Values estimated by a neural network for known or invented materials (not calculations).

formula, symmetry, case, functional, remark, ionization potential [eV]
C7H6TiRbO3S2, P2_12_12_1, "(111) surface, from the bulk band edges", ML-r2SCAN+rVV10, -, 4.94
SrIn2GeO6, Iba2, "(211) surface, from the bulk band edges", ML-HSE06, -, 7.43
Pr2OCl3, C2/m, "(001) surface, from the bulk band edges", ML-r2SCAN+U, 4f levels left out, 4.16
Y4Ge2O7S3, I4_1/amd, "(101) surface, from the bulk band edges", ML-HSE06, -, 6.03
LiCrF4, P21/c, "(001) surface, from the bulk band edges", ML-r2SCAN+U, -, 7.71
uranium tin bromide (USn4Br5), P-1, "(001) surface, from the bulk band edges", ML-r2SCAN+rVV10, -, 4.45
Ag2CrO2(VO4), C2/m, "(201) surface, from the bulk band edges", ML-HSE06, -, 7.28
Sr3Mn3NiAuF23, P-1, "(120) surface, from the bulk band edges", ML-r²SCAN, -, 8.28
Ag2Sb2Pt2S7, P2_12_12_1, "(110) surface, from the bulk band edges", ML-HSE06, -, 5.95
Li2PbTeO6, P312, "(2-1-12) surface, from the bulk band edges", ML-r²SCAN, -, 7.63
C8H14O10S2, P2_1, "(10-1) surface, from the bulk band edges", ML-r²SCAN, -, 6.64
cesium phosphide (CsP5), Pmc2_1, "(010) surface, from the bulk band edges", ML-r²SCAN, -, 2.96
silver palladium scandium oxide (Ag3PdSc3O8), C2/m, "(11-1) surface, from the bulk band edges", ML-r²SCAN, -, 5.32
half-Heusler ErPdBi, -, "(110) surface, from the bulk band edges", ML-HSE06, 4f levels left out, 3.63
Bi2Si2O7, C2/m, "(010) surface, from the bulk band edges", ML-r²SCAN, -, 5.53
C6H8BrCuN2, C2/c, "(001) surface, from the bulk band edges", ML-r2SCAN+rVV10, -, 4.37
SrSO4, Cmce, "(110) surface, from the bulk band edges", ML-r²SCAN, -, 7.38
NaAsTe2, C2, "(100) surface, from the bulk band edges", ML-r2SCAN+rVV10, -, 4.94
SiGeO3, R-3, "(0001) surface, from the bulk band edges", ML-r2SCAN+rVV10, -, 5.48
Cs2CrF5, Pnma, "(101) surface, from the bulk band edges", ML-r2SCAN+U, -, 5.24
aluminum selenide (Al2Se3), P6_1, "(10-10) surface, from the bulk band edges", ML-r2SCAN+rVV10, -, 6.10
CaZnCu9Ag3F32, P31m, "(0001) surface, from the bulk band edges", ML-r2SCAN+U, -, 8.35
Mg2AlAsF4, Cm, "(010) surface, from the bulk band edges", ML-r²SCAN, -, 4.93
CrOCl, Pmmn, "(102) surface, from the bulk band edges", ML-r2SCAN+U+rVV10, -, 6.97
Rb6AlCr3AsO16, Pnma, "(001) surface, from the bulk band edges", ML-r²SCAN, -, 5.79
B-beta CsSnI3, -, "(110) surface, from the bulk band edges", ML-HSE06, -, 4.46
indium lanthanum oxide (InLaO3), R-3c, "(10-14) surface, from the bulk band edges", ML-HSE06, -, 6.81
BaMn2Bi2, P21/m, "(10-1) surface, from the bulk band edges", ML-HSE06, -, 3.62
P3N5, P2_1/c, "(001) surface, from the bulk band edges", ML-r2SCAN+rVV10, -, 7.04
sodium gallium iodide (NaGaI4), Pnma, "(100) surface, from the bulk band edges", ML-HSE06, -, 6.92
calcium yttrium oxide (Ca3Y2O6), I4/mmm, "(001) surface, from the bulk band edges", ML-HSE06, -, 5.61
BaPbO3, Pm-3m, "(100) surface, from the bulk band edges", ML-r²SCAN, -, 4.85